Learned estimates of DFT results for known or invented materials (not first-principles results)

In3NaI8 [C2/m, no. 12] by ML-r2SCAN+rVV10 and HSE06 → clamped-ion dielectric permittivity ε(∞) 4.38
InS2 [P41212] by ML-r2SCAN → clamped-ion dielectric permittivity ε(∞) 6.60
KAlSiO4 [P63] by ML-r2SCAN → clamped-ion dielectric permittivity ε(∞) 2.36
CaMgO2 [I41/amd, no. 141] by ML-HSE06 → clamped-ion dielectric permittivity ε(∞) 3.22
Sc3LuO6 [R-3, no. 148] by ML-HSE06 → clamped-ion dielectric permittivity ε(∞) 3.82
Ba2CoF6 [C2/m] by ML-HSE06 → clamped-ion dielectric permittivity ε(∞) 2.45
OsMnSr4O8 [Cmmm, no. 65] by ML-HSE06 → clamped-ion dielectric permittivity ε(∞) 4.48
Ca2GeO6 [P21/c, no. 14] by ML-r2SCANh → clamped-ion dielectric permittivity ε(∞) 2.95